Approximate values from a learned model for possibly hypothetical materials (not first-principles results)

- Pnma SrHfO3(010) on Pnma CaTiO3(010): ML-r2SCAN+rVV10 with HSE06 band edges valence band step from CaTiO₃ to SrHfO₃ -0.16 eV
- Ga₄AuN₅ (gallium gold nitride) (P-4m2), (001) surface: ML-r²SCAN work function Φ 5.55 eV
- film of trigonal CaMg₂N₂(0001) on hexagonal MoS₂(0001): ML-r2SCAN+rVV10 with HSE06 band edges valence band step from MoS₂ to CaMg₂N₂ 0.74 eV
- amorphous B67Mg30Si3 oxynitride with 20% N: ML-r²SCAN (remark: a learned potential made the glass) ε(0) 6.08
- C17H18O4 (Pm): ML-r²SCAN electronic contribution to the dielectric constant 2.73
- AlN(000-1) covered by ZrGa₂: ML-r2SCAN with HSE06 band edges (remark: this method failed a lab check) Schottky barrier height for electrons 2.39 eV
- ErAlSb2 (I-42d), iron dopant on an erbium site: ML-r2SCAN+rVV10 with HSE06 band edges (remark: further charges may be stable; 4f levels left out) (0/-1) thermodynamic transition level above the valence band edge 0.26 eV
- La3AlV2Ga2S11 (P-1): ML-r2SCAN+rVV10 ΔEf -1.66 eV per atom
- AlₓGa₁₋ₓN (x = 0.5625)/InₓAl₁₋ₓN (x = 0.125) grown on GaN(0001): ML-HSE06 with spin–orbit coupling (remark: this method failed a lab check) valence band step from In₀.₁₂₅Al₀.₈₇₅N to Al₀.₅₆₂₅Ga₀.₄₃₇₅N 0.09 eV
- cotunnite-type BaH₂(001)/cubic PtP₂(110) interface: ML-r2SCAN+rVV10 (remark: this method failed a lab check) W_sep 1.37 J/m²
- LuSr/ZrO₂ stack: ML-r²SCAN (remark: a learned potential made the glass; this method failed a lab check) effective workfunction Φ_eff 3.54 eV
- AcAu3Se18I2Br7 (P-1): ML-r2SCAN+U+rVV10 conduction-band effective mass 3.5 m_0
- P-3m1 Ta2C(01-11) on Pnnm FeSe2(101): ML-r2SCAN+rVV10 (remark: this method failed a lab check) W_sep 2.29 J/m²
- film of orthorhombic CaZrO₃(001) on tetragonal ZnSiAs₂(110): ML-r2SCAN+rVV10 with HSE06 band edges valence band step from ZnSiAs₂ to CaZrO₃ -3.61 eV
- Ag₂BGaS₄ (C2/m), neutral S monovacancy (V_{S}), S-rich: ML-r2SCAN+rVV10 E_f 1.91 eV
- RbLaZrO4 (P-421m): ML-HSE06 predicted bandgap energy 4.96 eV
- β-(AlₓGa₁₋ₓ)₂O₃ (x = 0.75)/β-AlInₓGa₁₋ₓO₃ (x = 0.25) grown on β-Ga₂O₃(−201): an ML model of a dielectric-dependent hybrid with spin–orbit coupling (remark: this method failed a lab check) conduction band step from β-Al₁.₅Ga₀.₅O₃ to β-AlIn₀.₂₅Ga₀.₇₅O₃ -0.56 eV
- (201)-oriented CGe₅Hf₂Nb₅ surface (P4/mmm): ML-r²SCAN work function Φ 4.23 eV
- GaN(0001) covered by ScAg₄: ML-r²SCAN energy per unit interface area 0.82 J/m²
- cubic HoTl(110) on top of orthorhombic PtO₂(010): ML-r2SCAN+rVV10 with HSE06 band edges (remark: this method failed a lab check; 4f levels left out) Schottky barrier height for electrons 0.84 eV
- Ni₃Os/HfSiO₄ stack: ML-r²SCAN (remark: a learned potential made the glass; this method failed a lab check) effective workfunction Φ_eff 4.54 eV
- amorphous SiO₂/HfO₂ gate stack with 50% Dy–50% Y oxide dipole layer: ML-r²SCAN (remark: a learned potential made the glass; this method failed a lab check; the HfO2 is largely crystalline) threshold voltage shift -0.390 V
- rutile-type RuO₂(110) on top of orthorhombic MgTi₂O₅(001): ML-r2SCAN+rVV10 with HSE06 band edges (remark: this method failed a lab check) Schottky barrier height for electrons 2.26 eV
- CsNaOs₂O₈ (cesium sodium osmium oxide) (P1): ML-r²SCAN static εr 6.00